ML-r2SCAN gives Al₃B₄ (Fmm2) a bulk modulus B_0 of 160 GPa.
ML-r2SCAN gives Li₂TiBe₂GeB₄O₁₃ (P4/nmm) an average lattice thermal conductivity κ_L at room temperature without isotope scattering (Boltzmann transport equation, r2SCAN) of 11.3 W/(m·K).
ML-r2SCAN gives HgNi₅P (P4/mmm) a formation energy of -0.11 eV per atom.
ML-HSE06 predicts that BaLaLuTiO₆ (C2/c) has an optical permittivity ε_opt of 4.47.
ML-r2SCAN+rVV10 predicts that the (10-11) face of Cs₂C₁₃As₃ (P-3) has a specific surface energy of 0.77 J m-2.
ML-r2SCAN+D4 predicts that the (10-17) face of Ge₃Te₄ (R-3m) has an E_vac − E_F of 4.76 eV.
ML-r2SCAN+D3 gives a-S₀.₃₇Se₀.₂₉Ge₀.₂₄Si₀.₁ (remark: a learned potential made the glass) a ΔE_form of -0.32 eV per atom.
ML-r2SCAN predicts that the TiV–a-ZrO₂ interface (remark: a learned potential made the glass) has an unrelaxed W_sep of 4.44 J m-2.
ML-r2SCAN predicts that the (12-1) face of Y₂ScFe₂Si₂N (P1) has a DFT-r2SCAN adsorption energy of atomic hydrogen of -1.10 eV.
an ML model of a dielectric-dependent hybrid + spin-orbit coupling gives the SrₓPb₁₋ₓSnO₃ (x = 0.5)/CaₓPb₁₋ₓSnO₃ (x = 0.5) interface on PbSnO₃(001) (remark: this method failed a lab check) a band offset CBM(Ca₀.₅Pb₀.₅SnO₃) − CBM(Sr₀.₅Pb₀.₅SnO₃) of 0.16 eV.
ML-r2SCAN gives a neutral B vacancy in Pr6Cr5B17 (C2/c) (B-rich) a formation enthalpy of 2.02 eV.
ML-r2SCAN+rVV10 predicts that the (311) face of Cs₂RbAlCl₆ (Fm-3m) has an IP of 6.30 eV.
ML-r2SCAN gives thallium in aluminum at 400 K a grain boundary segregation free energy of -0.77 eV.
ML-r2SCAN+rVV10 predicts that TiSn₂Se₂Cl₂O₇F₄ (P-1) has a formation energy of -1.88 eV per atom.
an ML model of the study of adsorption in HSE06+D4 (starting from r2SCAN's structures) predicts that the (112) face of Ca₂Ga₇Ge (P-4m2) has an oxygen adsorption energy E_ads at the HSE06-D4 level of -0.71 eV.
ML-PBEsol gives MgCdPd₂Au₂ (P-3m1) a shear modulus of elasticity of 35.9 GPa.
ML-r2SCAN predicts that the (010) face of NbVW₁₄ (Cmmm) has an E_vac − E_F of 4.80 eV.
ML-r2SCAN gives Mg₆Pd₂Cu (P-3m1) (remark: without LO-TO splitting) an ω_max(Γ) of 293 cm-1.
ML-RPBE gives the (110) face of VSn₂ (I4/mmm) an adsorption energy of CO calculated with the RPBE functional of -1.22 eV.
ML-r2SCAN gives MgGeOSe (P2₁/c) an electron effective mass m* of 0.49 mₑ.
ML-r2SCAN+rVV10 gives Na₅InF₆ (C2/m) an electron effective mass m* of 1.06 mₑ.
ML-r2SCAN predicts that TaPd₂Zn (P4/mmm) has a formation energy of -0.45 eV per atom.
ML-r2SCAN with HSE06 band edges predicts that Al on Si's site in AgGaSiTe4 (I-4) (in the growth that favours it most) (remark: further charges may be stable) has an energy of defect formation with the Fermi level at the gap centre of -0.13 eV.
ML-r2SCAN+rVV10 with HSE06 band edges predicts that HgCdTe₂(100) [zincblende (110)] on top of In₂O₃(110) has a band offset VBM(HgCdTe₂) − VBM(In₂O₃) of 2.28 eV.
ML-HSE06 gives Al₇Sb₃Te₆ (C2) a formation energy of -0.43 eV per atom.
ML-r2SCANh predicts that Cu₂CdSiTe₃S (Cm) (remark: without LO-TO splitting) has an ω_max(Γ) of 444 cm-1.
ML-r2SCAN+rVV10 gives the (111) face of spinel HgAl₂S₄ a specific surface energy of 0.78 J m-2.
ML-HSE06 predicts that the (21-31) face of double perovskite bismuth iron chromium oxide (from the bulk band edges) has an IP of 5.87 eV.
ML-r2SCAN+rVV10 gives amorphous lanthanum hafnium titanium oxynitride (Hf/(La+Hf+Ti) = 0.21, Ti/(La+Hf+Ti) = 0.19, N/(N+O) = 0.3) (remark: a learned potential made the glass) a per-atom formation energy of -3.05 eV per atom.
ML-r2SCAN predicts that Sr₃B₁₄F₆ (Cmcm) has an optical permittivity ε_opt of 5.40.
ML-r2SCAN+U and HSE06 predicts that CsTlO2 (Fdd2) has an optical permittivity ε_opt of 3.88.
ML-r2SCAN+rVV10 predicts that BaNd₂S₄ (Pnma) has a bulk modulus B_0 of 60 GPa.